Learned estimates of DFT results for known or invented materials (not first-principles results)

Crystal, Space group, Theory, Debye temp. (from avg. phonon frequency) [K]
CaIr, P21/m, ML-r²SCAN, 264
Mg3MnS4O16, C2/c, ML-r²SCAN+U, 989
Sc2In, P63/mmc, ML-r²SCAN, 278
Zr2Ti3Ge16Mo24, I4/mmm, ML-r²SCAN+rVV10, 368
Y3O4Cl, R3m, ML-r²SCAN, 562
Ba2AuF6, Cmce, ML-r²SCAN, 369
ZnCoAuO4, Imma, ML-r²SCAN+U, 717
Mo2FeSiO6, P-3m1, ML-r²SCAN+U, 796
CsRb3Bi2O5, Cm, ML-r²SCAN+rVV10, 376
SrFe2Mo7PN25, P1, ML-r²SCAN, 956
NaCaPdH3, P63/mmc, ML-r²SCAN, 937
Mn6Al3FePd10, Immm, ML-r²SCAN, 323
TaCu5, P63mc, ML-r²SCAN, 318
SiP2, Pa-3, ML-r²SCAN, 595
Sr3WO6, R-3, ML-r²SCAN, 592
Mg4Al3InGa4Se16, C2, ML-r²SCAN, 344
Rb2KScCl6, Immm, ML-r²SCAN+U+rVV10, 259
Ba2CaKO6, Fm-3m, ML-r²SCAN+U, 447
ZnGa4As4S, Imm2, ML-r²SCAN+rVV10, 358
Ca2Ag(BiO4)2, C2/m, ML-r²SCAN, 587
Zn3InPS3, P63/m, ML-r²SCAN, 393
Ag2CdSiS4, I-42m, ML-r²SCAN, 392
BaSr(SeO4)2, R-3, ML-r²SCAN, 689
AgCuAsS4, I-4, ML-r²SCAN, 370
LaTeCl, P4/nmm, ML-r²SCAN+rVV10, 243
Lu2Zn2O5, C2/m, ML-r²SCAN, 576
TiSbO4, Pmn21, ML-r²SCAN+U, 710
KBaRuH6, I-4m2, ML-r²SCAN+rVV10, 1392
Zn4Be3Si3O12S, Pmc21, ML-r²SCAN, 938
Tl3TaO4, P63, ML-r²SCAN, 450
Eu2CrTcO6, P21/c, ML-r²SCAN+U, 613
TlMo2O2I7, Cmc21, ML-r²SCAN+U+rVV10, 298